## Sn2La2Mg (R-3m, #166)
ML-r2SCAN meta-GGA results
elastic constant C11: 96 GPa

## Ir4Sn9Ga9Y3La3 (Pmmm, #47)
ML-r2SCAN meta-GGA results
elastic constant C11: 166 GPa

## Ni4SnGeS6 (P-62m)
ML-r2SCAN meta-GGA results
elastic constant C11: 133 GPa

## Mn5C4O (C2/m, #12)
ML-r2SCAN meta-GGA results
elastic constant C11: 358 GPa